Estimates for ideal, clean interfaces

Q: What does ML-estimated r2SCAN+rVV10 give for FePd(001) on a LaPt$_2$(111) substrate?
A: The work of separation (WoS) is 3.02 J/m².

Task: estimate the ML-estimated r2SCAN+rVV10 result for P-3m1 Ba5Nb4O15(0001) on Immm RbO(011).
Answer: work of separation (WoS) 0.6 J/m²

Q: What does ML-estimated r2SCAN+rVV10 give for tetragonal ZrO$_2$(001) on a Ca$_2$Ge(100) substrate?
A: The work of separation (WoS) is 1.31 J/m².

Task: estimate the ML-estimated r2SCAN+rVV10 result for VB(111) on an Ir$_3$Si(001) substrate.
Answer: work of separation (WoS) 5.7 J/m²

Q: What does ML-estimated r2SCAN+rVV10 give for R-3m B13C2(01-12) on Cmcm La3TaO7(100) (remark: this method failed a lab check: work of separation)?
A: The work of separation (WoS) is 1.85 J/m².

Task: estimate the ML-estimated r2SCAN+rVV10 result for ZrSiSe(001) on a SrF$_2$(111) substrate (remark: this method failed a lab check: work of separation).
Answer: work of separation (WoS) 0.32 J/m²

Q: What does ML-estimated r2SCAN+rVV10 give for CuPd(110) on rock salt-structured LiF(001) (remark: this method failed a lab check: a work of adhesion's change between two substrates)?
A: The interfacial cleavage energy is 0.44 J/m².

Task: estimate the ML-estimated r2SCAN+rVV10 result for CrO$_2$(101) on a ZrTe$_3$(001) substrate.
Answer: work of separation (WoS) 0.59 J/m²

Task: estimate the ML-estimated r2SCAN+rVV10 result for P63/mmc MnSb(10-10) on I-42d CuInS2(101) (remark: this method failed a lab check: work of separation).
Answer: work of separation (WoS) 1.01 J/m²

Task: estimate the ML-estimated r2SCAN+rVV10 result for Co$_2$MnGe(100) on a Ge(111) substrate (remark: this method failed a lab check: work of separation).
Answer: work of separation (WoS) 3.03 J/m²

Task: estimate the ML-estimated r2SCAN+rVV10 result for NbB$_2$(0001) on an AgGaSe$_2$(101) substrate (remark: this method failed a lab check: work of separation).
Answer: work of separation (WoS) 2.7 J/m²

Task: estimate the ML-estimated r2SCAN+rVV10 result for Rh(111) on an IrSi(010) substrate.
Answer: work of separation (WoS) 4.37 J/m²

Q: What does ML-estimated r2SCAN+rVV10 give for VTc(110) on a Zr$_2$InN(10-10) substrate?
A: The work of separation (WoS) is 2.25 J/m².

Q: What does ML-estimated r2SCAN+rVV10 give for P63/mmc Ti(0001) on P4mm BaTiO3(100) (remark: this method failed a lab check: work of separation)?
A: The work of separation (WoS) is 3.39 J/m².

Q: What does ML-estimated r2SCAN+rVV10 give for CaWO$_4$(001) on a K$_3$OI(100) substrate?
A: The work of separation (WoS) is 1.2 J/m².

Q: What does ML-estimated r2SCAN+rVV10 give for Ag(111) on MnP-structured NiSi(111) (remark: this method has passed no lab check, and failed one on pairs that react)?
A: The interfacial cleavage energy is 2.16 J/m².

Q: What does ML-estimated r2SCAN+rVV10 give for Pt(111) on a Mg(10-11) substrate?
A: The work of separation (WoS) is 3.9 J/m².

Task: estimate the ML-estimated r2SCAN+rVV10 result for V(110) on a Sc$_5$Ge$_3$(10-11) substrate.
Answer: work of separation (WoS) 2.98 J/m²

Task: estimate the ML-estimated r2SCAN+rVV10 result for PtSn(10-10) on a ZrTe(10-10) substrate.
Answer: work of separation (WoS) 0.66 J/m²

Q: What does ML-estimated r2SCAN+rVV10 give for Fe$_3$Al$_2$Si$_4$(001) on a KHoS$_2$(0001) substrate (remark: this method failed a lab check: work of separation)?
A: The work of separation (WoS) is 0.36 J/m².

Q: What does ML-estimated r2SCAN+rVV10 give for NbB(010) on a Mo$_3$Al$_2$C(110) substrate?
A: The work of separation (WoS) is 4.61 J/m².

Q: What does ML-estimated r2SCAN+rVV10 give for Rh$_2$P(111) on an In(110) substrate?
A: The work of separation (WoS) is 2.15 J/m².

Task: estimate the ML-estimated r2SCAN+rVV10 result for ZrAl$_3$(001) on a Rb$_2$Se(111) substrate (remark: this method failed a lab check: work of separation).
Answer: work of separation (WoS) 0.29 J/m²

Q: What does ML-estimated r2SCAN+rVV10 give for PrCd(100) on a Gd$_2$BiO$_2$(001) substrate?
A: The work of separation (WoS) is 2.94 J/m².